The following values are all machine-learning estimates of the named functional's results, rather than calculations or measurements. Some random noise has been added.

In the estimated DFT-HSE06 description of Ge_{Be}–Nb_{i} in bromellite (beryllium oxide), the pair binding energy (neutral defects, > 0 is attractive) is about 0.3 eV.
Method: estimated DFT-r2SCAN; property: work of adhesion (energy per area to part the interface into relaxed surfaces, leaving the impurity where the energy is lower); structure: the platinum(111)/B-ended rhenium diboride (0001) (rhenium diboride structure) junction incorporating 9.8e14 H atoms per square centimetre (remark: not checked against measurements); value: 2.03 J/m^2.
The estimated DFT-r2SCAN number for the work of adhesion (energy per area to part the interface into relaxed surfaces, leaving the impurity where the energy is lower) of tantalum(110) on C-ended Ti$_{3}$AlC(111) (antiperovskite structure) with an amount of P equivalent to 0.71 ML trapped beneath the film (remark: not checked against measurements) is about 3.01 J/m^2.
The table lists the estimated DFT-r2SCAN interfacial segregation energy (energy at the preferred interface site, taking the semiconductor interior as zero) for one Cr atom in an interstitial position at the buried interface of scandium monogermanide (CrB type)-covered silicon(001) (remark: an idealized interface) as -2.3 eV.
System: an extra W atom between lattice sites in the interfacial region of Er$_{5}$Si$_{3}$/silicon(001) (remark: an idealized interface); functional: estimated DFT-r2SCAN; dopant segregation energy: -2.2 eV.
In this work, the Eb for neutral defects (> 0 is attractive) for the Se(Si)–Co(Ge) complex in zinc-blende SiGe (ordered alloy structure) at the estimated DFT-HSE06 level is 2.6 eV.
Modelling the Al$_{3}$Sc(111)-on-PtCoO$_{2}$(01$\bar{1}$2) (delafossite structure) interface carrying an amount of F equivalent to 0.62 ML (remark: not checked against measurements) with estimated DFT-r2SCAN, one finds that the relaxed work of separation (cost per unit area of detaching the film, with the impurity on the more favourable face) is about 1.2 J/m^2.
For the (Ba_Y + F_i) complex in cubic yttria (Ia-3), we find the estimated DFT-HSE06 Eb (positive if bound) for neutral pair from neutral constituents to be 0.6 eV.
The estimated DFT-r2SCAN value of the interfacial work of separation for the AgMg(110)/N-ended ditantalum nitride (11$\bar{2}$1) (ε-Fe2N structure) stack with 5.9 S atoms per square nanometre between the layers (remark: not checked against measurements) is 1.0 J/m^2.
For the interface between iridium(111) and yttrium tantalate (010) (M′-fergusonite structure) containing 2.5 Ti atoms per square nanometre (remark: not checked against measurements), the estimated DFT-r2SCAN work of separation (relaxed, with the impurity staying on whichever surface gives the lower energy) is about 1.14 J/m^2.
This section concerns Se on S's site next to interstitial F in zinc-blende ZnS (F-43m), whose E$_{bind}$ (neutral defects, energy cost of separating the pair) in estimated DFT-HSE06 is 1.0 eV.
Question: For one Sb atom in place of a host Si atom at the buried interface of cobalt monosilicide-covered silicon(111) (remark: an idealized interface), what is the segregation energy (final minus initial energy as the dopant leaves the semiconductor interior for the best interface site) in estimated DFT-r2SCAN? Answer: about -1.00 eV.
[estimated r2SCAN+rVV10] The film-substrate work of separation (including relaxation, with the impurity remaining on the surface where it is more stable) for a layer of ruthenium aluminide (110) on a substrate of tantalum monoboride (111) (CrB structure) with 9.8e14 F atoms per square centimetre sandwiched between them (remark: this method has passed no lab check, and failed one on pairs that react) is about 1.2 J/m^2.
Estimated DFT-r2SCAN puts the relaxed interfacial work of separation for chromium(110) on lithium chloride (001) (rock salt structure) with 7.1e14 atoms/cm² of B between them (remark: not checked against measurements) at 0.1 J/m^2.
